Estimated by a model fitted to DFT

Formula & Space group & System & Functional & Result \\
\hline
α-quartz silicon(IV) oxide & P3$_{2}$21 & V$_{\mathrm{O}}$–Cu$_{\mathrm{i}}$ pair & ML-estimated HSE06 hybrid DFT & complex binding energy for neutral defects (positive = bound) 1.78 eV \\
4H-carborundum & - & As$_{\mathrm{Si}}$–S$_{\mathrm{C}}$ pair & ML-predicted HSE06 hybrid DFT & complex binding energy for As$_{\mathrm{Si}}$[+] + S$_{\mathrm{C}}$[0] -> (As$_{\mathrm{Si}}$–S$_{\mathrm{C}}$)[+] (positive = bound) 1.05 eV \\
α-aluminium oxide & - & Ca$_{\mathrm{Al}}$–Na$_{\mathrm{i}}$ pair & estimated HSE06 hybrid DFT & complex binding energy for Ca$_{\mathrm{Al}}$[-] + Na$_{\mathrm{i}}$[+] -> (Ca$_{\mathrm{Al}}$–Na$_{\mathrm{i}}$)[0] (positive = bound) 0.61 eV \\
monoclinic hafnium dioxide & - & Na$_{\mathrm{Hf}}$–O$_{\mathrm{i}}$ pair & ML-estimated HSE06 hybrid DFT & complex binding energy for Na$_{\mathrm{Hf}}$[-] + O$_{\mathrm{i}}$[0] -> (Na$_{\mathrm{Hf}}$–O$_{\mathrm{i}}$)[-] (positive = bound) 1.53 eV \\
monoclinic gallia & - & Mo$_{\mathrm{Ga}}$–F$_{\mathrm{i}}$ pair & ML-estimated HSE06 hybrid DFT & complex binding energy for Mo$_{\mathrm{Ga}}$[+] + F$_{\mathrm{i}}$[-] -> (Mo$_{\mathrm{Ga}}$–F$_{\mathrm{i}}$)[0] (positive = bound) 0.76 eV \\
argutite (germanium oxide) & - & Be$_{\mathrm{Ge}}$–V$_{\mathrm{Ge}}$ pair & surrogate HSE06 hybrid DFT & complex binding energy for Be$_{\mathrm{Ge}}$[-] + V$_{\mathrm{Ge}}$[0] -> (Be$_{\mathrm{Ge}}$–V$_{\mathrm{Ge}}$)[-] (positive = bound) 1.21 eV \\
gallium mononitride (GaN) & - & In$_{\mathrm{Ga}}$–Na$_{\mathrm{i}}$ pair & ML-HSE06 hybrid DFT & complex binding energy for In$_{\mathrm{Ga}}$[0] + Na$_{\mathrm{i}}$[+] -> (In$_{\mathrm{Ga}}$–Na$_{\mathrm{i}}$)[+] (positive = bound) 0.07 eV \\
monoclinic zirconium oxide & - & Ga$_{\mathrm{Zr}}$–W$_{\mathrm{Zr}}$ pair & surrogate HSE06 hybrid DFT & complex binding energy for Ga$_{\mathrm{Zr}}$[-] + W$_{\mathrm{Zr}}$[2+] -> (Ga$_{\mathrm{Zr}}$–W$_{\mathrm{Zr}}$)[+] (positive = bound) 0.74 eV \\